# Approximate values from a learned model (not calculations)

[an ML model of a dielectric-dependent hybrid+SOC] β-Al0.75Ga1.25O3/β-Al1.25In0.5Ga0.25O3 on β-In0.5Ga1.5O3(001) (remark: this method failed a lab check): valence band step from β-Al₁.₂₅In₀.₅Ga₀.₂₅O₃ to β-Al₀.₇₅Ga₁.₂₅O₃ = 0.18 eV
[ML-r²SCAN] amorphous ZnH (atomic ratio Zn:H = 56:44, density 1.927 g/cm³) (remark: a learned potential made the glass): total dielectric constant (electronic + ionic) = 13.6
[an ML model of the study of a defect (r2SCAN, against HSE06's band edges)] Sr₂HfZrSe₂S₄ [P2₁/m], substitutional Cl impurity at the Se site (remark: further charges may be stable): E_f(defect) at E_F = (E_V + E_C)/2 for the most favorable chemical potentials = -0.51 eV
[ML-r2SCAN+rVV10 with HSE06 band edges] monolayer MoSSe (S side down) on Pb(110) (remark: this method failed a lab check): electron Schottky barrier = 0.22 eV
[ML-r²SCAN] a-SiO₂–Sc₃Pt interface (remark: a learned potential made the glass; this method failed a lab check): Φ_m,eff = 3.31 eV
[ML-r2SCAN+rVV10 with HSE06 band edges] CuZn(110) on NaF(110) (rock salt structure): electron Schottky barrier = 3.37 eV
[ML-HSE06+SOC] GaP₁₋ₓSbₓ (x = 0.8125)/gallium phosphide (substrate: In₀.₂₅Al₀.₇₅P(001)) (remark: this method failed a lab check): conduction band step from GaP₀.₁₈₇₅Sb₀.₈₁₂₅ to GaP = 0.06 eV
[ML-r2SCAN+rVV10] cesium titanium sulfide (Cs₆TiS₄) [P6₃mc]: estimated band gap = 0.08 eV
[ML-r²SCAN] calcium indium arsenide (Ca₃In₂As₄) [P2₁/c]: shear modulus = 28.4 GPa
[ML-r2SCAN+rVV10] Sb₄TeSe₅ (110) surface [P2₁/c]: γ_surf = 0.25 J/m^2
[ML-r2SCAN, from the Fermi surface] SrVCr4 [Amm2]: mean free-carrier plasma frequency ω_pl = 2.02 eV
[ML-PBEsol+U] SrMnIrO5 [P-1]: static dielectric constant κ = 20.2
[ML-r²SCAN] calcium mercury zinc sulfide (CaHgZn₂S₄) [I-42m], temp. 300 K: κ_lat without phonon-isotope scattering = 1.73 W/mK
[ML-HSE] La₂SeS₂ [P-3m1]: high-frequency dielectric constant ε_∞ = 6.09
[ML-r2SCAN with HSE06's shift] amorphous HfSbSe (atomic ratio Hf:Sb:Se = 22:18:60) (remark: a learned potential made the glass; this method failed a lab check): estimated band gap energy by the Tauc method = 1.71 eV
[ML-r2SCAN+rVV10 with HSE06 band edges] Ibam SiS2(110) on I-42d ZnSnAs2(110): valence band step from ZnSnAs₂ to SiS₂ = -1.99 eV
[ML-HSE] magnesium indium telluride (MgIn₂Te₄) [Fd-3m], (100) surface, from the bulk band edges: ionization potential = 5.86 eV
[ML-r2SCAN+rVV10 with HSE06 band edges] MoSSe monolayer (Se side down)/iridium(111) interface (remark: this method failed a lab check): electron Schottky barrier = 1.02 eV
[ML-r²SCAN] lanthanum aluminum cobalt oxide (La₂Al₉CoO₁₈) [P-1], (11-1) surface: ionization potential = 5.95 eV
[ML-r2SCAN+rVV10 with HSE06 band edges] titanium aluminide (101) coating on hafnium silicate (101): electron Schottky barrier = 2.83 eV
[ML-r²SCAN] titanium aluminum antimonide (Ti₅AlSb₂) [I4/mcm]: shear modulus = 71 GPa
[ML-r²SCAN] lithium copper scandium oxide (Li₇CuSc₄O₁₆) [P2/m], (10-3) surface: ionization potential = 5.59 eV
[ML-r2SCAN on a learned potential's paths] sodium rhenium sulfide (Na₂Re₃S₆) [C2/c], Na vacancy hopping, ion charge: 1, path: the easiest: migration energy = 0.58 eV
[ML-r2SCAN+rVV10] amorphous SiB₀.₆₁₃ (density 3.042 g/cm³) (remark: a learned potential made the glass): ΔE_f = 0.35 eV/atom